Neural-network predictions

Formula  Symmetry  System  Theory  Remark  Result
Ni₃Sn₄(100) (C2/m) on an IrO₂(100) (P4₂/mnm) substrate, lattice match 2  -  -  ML-r2SCAN+rVV10  this method failed a lab check  work of separation per unit area 2.61 J/m²
Nb2CGe  P63/mmc  -  ML-r2SCAN+rVV10, from the Fermi surface  -  average unscreened plasma frequency 4.90 eV
amorphous Hf₀.₉₂Mg₀.₀₈O₁.₉₂  -  -  ML-r2SCAN+rVV10  a learned potential made the glass  E-modulus 151 GPa
amorphous Hf62Ag29Al9 oxide  -  -  ML-r²SCAN  a learned potential made the glass  static dielectric constant ε_0 18.5
Cs₂Dy₂ZnHgTe₆  P1  (010) surface, from the bulk band edges  ML-HSE06  4f levels left out  ionization potential (IP) 3.71 eV
NdAg₃Lu₄O₁₂  Im3̄  neutral O vacancy, in the oxygen-rich limit  ML-r²SCAN  -  ΔE_f 2.30 eV
monolayer antimonene on Td-WTe2  -  -  ML-r2SCAN+rVV10  -  W_ad (unrelaxed) 0.23 J/m²
AgMg(110) in contact with Mo-terminated MoB₂(0001) (rhombohedral MoB₂ structure)  -  -  ML-r2SCAN+rVV10  this method failed a lab check  interface separation energy 3.07 J/m²
NaLi₂CrBr₆  C2/c  -  ML-r2SCAN+U  -  E_form -1.42 eV per atom
PuNbSi₂AsSe  P4mm  -  ML-GGA-PBEsol  -  bulk elastic modulus 119 GPa
Co11Ni4Rh4AuS2  Pnma  -  ML-r²SCAN  -  predicted VBM–CBM gap 0.00 eV
SnV₄O₁₂  C2/c  -  ML-r2SCAN+U  -  electron effective mass 3.6 mₑ
AlZnNiPd6  C2  -  ML-GGA-PBEsol  -  rigidity modulus 54 GPa
PbGdO(PO₄)  P1̄  -  ML-r²SCAN  -  static dielectric constant 16.1
CsDyZnTe₃  Cmcm  -  ML-r2SCAN+rVV10, quasi-harmonic to first order  -  mean linear thermal expansion coefficient at room temperature from r2SCAN 20.1 ppm/K
two-layer Ba(OH)₂(H₂O) slab  -  -  ML-r2SCAN+rVV10  this method failed a lab check  separation energy per unit area 0.578 J/m²